Surrogate-model predictions

P63/mmc CuScO2(11-20) on F-43m GaAs(100) by ML-r²SCAN+rVV10 => ideal work of separation 1.1 J/m2
Cmcm TiSi2(021) on Pm-3m TbHg(100) by ML-r²SCAN+rVV10 => ideal work of separation 3.1 J/m2
Yb$_3$Si$_5$(10$\bar{1}$1) deposited on As$_2$Te$_3$(201) by ML-r²SCAN+rVV10 (remark: this method failed a lab check: work of separation) => ideal work of separation 1.2 J/m2
RuB$_2$(001) deposited on MgAu(100) by ML-r²SCAN+rVV10 => ideal work of separation 3 J/m2
K$_3$OI(110) deposited on rhombohedral LaAlO$_3$(10$\bar{1}$4) by ML-r²SCAN+rVV10 => ideal work of separation 0.4 J/m2
Pm-3m SrMg(100) on Fd-3m MgSc2S4(110) by ML-r²SCAN+rVV10 (remark: this method failed a lab check: work of separation) => ideal work of separation 1.3 J/m2
V(110) deposited on ZrRu(111) by ML-r²SCAN+rVV10 => ideal work of separation 4.7 J/m2
Ti$_2$AlC(0001) deposited on La$_2$TiO$_5$(001) by ML-r²SCAN+rVV10 (remark: this method failed a lab check: work of separation) => ideal work of separation 2.4 J/m2
LaSn$_3$(100) deposited on GdNbO$_4$(010) by ML-r²SCAN+rVV10 (remark: this method failed a lab check: work of separation) => ideal work of separation 1 J/m2
P63/mmc Ru2B3(10-11) on Pnma PtSi(011) by ML-r²SCAN+rVV10 => ideal work of separation 3.1 J/m2
Mg(0001) on BaWO4(101) (scheelite structure) by ML-r²SCAN+rVV10 (remark: this method failed a lab check: a work of adhesion's change between two substrates) => ideal work of separation 0.4 J/m2
P-3m1 TiSe2(0001) on Fm-3m Co2FeAl(111) by ML-r²SCAN+rVV10 => ideal work of separation 1.6 J/m2
La(111) on TiB(210) (FeB structure) by ML-r²SCAN+rVV10 (remark: this method has passed no lab check, and failed one on pairs that react) => ideal work of separation 2.7 J/m2
Ta$_2$Si(112) deposited on WSe$_2$(0001) by ML-r²SCAN+rVV10 (remark: this method failed a lab check: work of separation) => ideal work of separation 1.1 J/m2
I-42d CuInS2(110) on Fm-3m Rb2Se(110) by ML-r²SCAN+rVV10 => ideal work of separation 0.8 J/m2
Ca(111)/HfGeO$_4$(001) (scheelite type) by ML-r²SCAN+rVV10 (remark: this method failed a lab check: a work of adhesion's change between two substrates) => ideal work of separation 3.2 J/m2